## BaV21P2OsO47 (P-3)
ML-r2SCAN+U results
effective mass (holes): 13.7 m_0

## Al1 As2 Rb3 (Ibam)
ML-r2SCAN+rVV10 results
effective mass (holes): 1.41 m_0

## Dy2Cu3Ge12Bi4O36 (I41md)
ML-r2SCAN+rVV10 results
effective mass (holes): 8.9 m_0

## H1 Li11 N4 (P63mc)
ML-r²SCAN results
effective mass (holes): 2.98 m_0

## Be1 O11 Si2 Sr3 W1 (P-1)
ML-r2SCAN+rVV10, averaged at 300 K results
average hole effective mass: 6.5 m_0

## K1 Lu1 Se3 Zn1 (Cmcm)
ML-r²SCAN results
effective mass (holes): 0.63 m_0

## C8H8N4S (P-1)
ML-r2SCAN+rVV10 results
effective mass (holes): 6.9 m_0

## filled skutterudite ThOs4As12
ML-r²SCAN results
effective mass (holes): 0.298 m_0